Calculated results with some random noise added

With approximate hybrid DFT (HSE06), we obtain for Ta on Sn's site next to Zn on Sn's site in rutile SnO2 (P42/mnm) a pairing energy (Ta_Sn• + Zn_Sn′′ → (Ta_Sn–Zn_Sn)′, energy released on pairing) of 1.48 eV.